# Neural-network predictions for real and hypothetical materials (not calculations)

| Crystal | Space group | System | Theory | Remark | Result |
|---|---|---|---|---|---|
| LiNiO₂ | C2/m, #12 | - | ML-HSE06 | - | optical dielectric constant 5.3 |
| β-AlIn₀.₅Ga₀.₅O₃/β-Al₀.₅Ga₁.₅O₃ heterojunction on a (010) β-Al₀.₇₅In₀.₂₅GaO₃ substrate | - | - | an ML model of a dielectric-dependent hybrid with spin–orbit coupling | this method failed a lab check | barrier height for holes going from the first layer to the second layer -0.1 eV |
| ThIrSb | F-43m, #216 | - | ML-r²SCAN+rVV10 | without LO-TO splitting | ω_max(Γ) 143 cm⁻¹ |
| amorphous Si71Al23Y6 oxynitride with 55% N | - | - | ML-r²SCAN+rVV10 | a learned potential made the glass | formation energy relative to the pure elements -2.0 eV per atom |
| AgAlTeSe | Cc, #9 | Se_Ag center | ML-HSE06 | further charges may be stable | charge-state transition level (+1/0) referenced to the VBM 0.6 eV |
| amorphous Ti78Al22 oxide | - | - | ML-r²SCAN with HSE06's shift | a learned potential made the glass; this method failed a lab check | predicted Tauc bandgap Eg 4.1 eV |
| La₂Y₁₃Al₂Ni₇ | P4mm, #99 | - | ML-r2SCAN | - | elastic shear modulus 28 GPa |
| HfTiO | I4/m, #87 | - | ML-r2SCAN | without LO-TO splitting | ω_max(Γ) 491 cm⁻¹ |
| BiIn₃Te₆ | P3m1, #156 | Va_Bi migration, ion charge: 2, path: the easiest | ML-r²SCAN on a learned potential's paths | - | migration barrier Em 1.5 eV |
| Cs₃₂H₁₆Cl₂N₈Sn | P-1, #2 | - | ML-HSE06 | - | predicted bandgap energy 1.1 eV |
| Cs₃GeTe₃ | C2/c, #15 | (010) slab | ML-r²SCAN+rVV10 | - | ionization energy 3.3 eV |
| K₃Cd₂F₇ | I4/mmm, #139 | - | ML-r2SCAN | - | hole effective mass 1.7 m₀ |